Output of a DFT surrogate.

The (001) surface of RuMgBe2 (Pmma) was studied in ML-r²SCAN, where its DFT-r2SCAN adsorption energy of atomic oxygen equals -1.71 eV.
Within an ML model of the study of adsorption in HSE06 (starting from r²SCAN's structures), the (001) surface of Sr4RuO6 (P4/n) is found to have an adsorption energy E_ads of NH3 calculated with the HSE06 hybrid functional of -0.63 eV.
Within an ML model of the study of adsorption in HSE06 (starting from r²SCAN's structures), the (112) surface of NiIr2B2N (I4/mmm) is found to have an Ead of H using HSE06 of -0.82 eV.
Within ML-RPBE, Ga14Si7C6N12 (1 1 0) (I-42m, #121) is found to have a H adsorption energy (RPBE) of -0.82 eV.
Co6YO8 (1 1 1) (Fm-3m, #225) was studied in ML-RPBE, where its H adsorption energy (RPBE) equals -0.85 eV.
RbZnIn2P3 (2 0 1) (P4_2/mmc, #131) was studied in ML-BEEF-vdW, on RPBE's structures, where its O adsorption energy (BEEF-vdW) equals 0.11 eV.
Within ML-r²SCAN, AgScO2 (01-12) (R-3m, #166) is found to have an adsorption energy of H2O calculated with the r²SCAN functional of -0.83 eV.
Cu5Ir (1 3 1) (Cmmm, #65) was studied in ML-RPBE, where its H adsorption energy (RPBE) equals -0.39 eV.
Within ML-RPBE, Tm5Mn2Bi (0 0 1) (I4/mcm, #140) is found to have a H adsorption energy (RPBE) of -0.72 eV.
Within an ML model of the study of adsorption in HSE06 (starting from r²SCAN's structures), the (100) surface of Zr4Fe4Si7 (I4/mmm) is found to have an Ead of S using HSE06 of -3.28 eV.
Within ML-RPBE, the (130) surface of La2Sc2Cu2Ni5P8 (Cmmm) is found to have a ΔE_CO* (RPBE) of -1.10 eV.
Gd3Tl5 (0 1 0) (Cmcm, #63) was studied in an ML model of the study of adsorption in HSE06+D4 (starting from r²SCAN's structures), where its HSE06-D4 Ead of H equals -0.32 eV.
Ti4SiCo2 (1 7 0) (Cmcm, #63) was studied in an ML model of the study of adsorption in HSE06 (starting from r²SCAN+rVV10's structures), where its Ead of O using HSE06 equals -2.97 eV.
Zr20Si4Sn9Sb3 (2 0 1) (P4/m, #83) was studied in ML-r²SCAN, where its adsorption energy of NH3 calculated with the r²SCAN functional equals -1.46 eV.
Within ML-BEEF-vdW, on RPBE's structures, the (12-1) surface of Y6Mg6ReAu11Ge12 (Pm) is found to have a H adsorption energy (BEEF-vdW) of -0.35 eV.
LaNiPdBi2 (1 1 2) (P4/nmm, #129) was studied in ML-r²SCAN, where its adsorption energy of OH calculated with the r²SCAN functional equals -1.03 eV.
Within an ML model of the study of adsorption in HSE06 (starting from r²SCAN's structures), AlZr3C2 (0001) (P-3m1, #164) is found to have an Ead of H using HSE06 of -1.55 eV.
HfV4Mo5 (1 1 2) (P4/mmm, #123) was studied in an ML model of the study of adsorption in HSE06 (starting from r²SCAN+rVV10's structures), where its Ead of S using HSE06 equals -3.43 eV.
Within ML-r²SCAN, the (0001) surface of Ag3Ni (P63/mmc) is found to have a DFT-r2SCAN adsorption energy of atomic hydrogen of -0.31 eV.
ZrNiSi (1 1 2) (I4_1md, #109) was studied in an ML model of the study of adsorption in HSE06 (starting from r²SCAN's structures), where its Ead of S using HSE06 equals -2.66 eV.
In3Ga4Al5As12 (0 0 1) (I-4, #82) was studied in ML-r²SCAN, where its adsorption energy of CH3 calculated with the r²SCAN functional equals 0.83 eV.
Within ML-r²SCAN, the (110) surface of Ru2VTl (Fm-3m) is found to have a DFT-r2SCAN adsorption energy of atomic carbon of 1.31 eV.
Within ML-RPBE, the (100) surface of ScPt2Zn (Pmmn) is found to have a C adsorption energy (RPBE) of 3.10 eV.
Within ML-RPBE, Ti5VSnSb (1 1 0) (Pmm2, #25) is found to have a N adsorption energy (RPBE) of -2.90 eV.